Pt (111)–YF₃ (010) interface by ML-r²SCAN+rVV10 (remark: this method failed a lab check) => work of separation 0.43 J/m²
Al0.5Ga0.5As/In0.25Al0.75As0.5Sb0.5 on InAs(001) by ML-HSE06 with spin–orbit coupling (remark: this method failed a lab check) => hole barrier from the first layer into the second 0.03 eV